| crystal | space group | theory | ΔH$_{f}$ [eV/atom] |
|---|---|---|---|
| tetragonal In5 Sr1 Y4 | P4/mmm, No. 123 | ML-DFT-r2SCAN | -0.57 |
| orthorhombic ordered ScGa$_{0.75}$Al$_{0.25}$ | Pmm2, No. 25 | ML-DFT-r2SCAN | -0.62 |
| monoclinic Al1 Mn5 Ta4 | P2/m, No. 10 | ML-DFT-r2SCAN | -0.09 |
| LiZn7Hf8O32 | C2 | ML-DFT-r2SCAN | -2.35 |